Machine-learning estimates, not calculations

RuO2(110) [P4_2/mnm] grown on Pa(101) [I4/mmm] by ML-predicted r2SCAN+rVV10 → work of separation W_sep 7.35 J m-2
Cmcm VB(111) on Pnma NiGe(101) by ML-predicted r2SCAN+rVV10 → work of separation W_sep 3.76 J m-2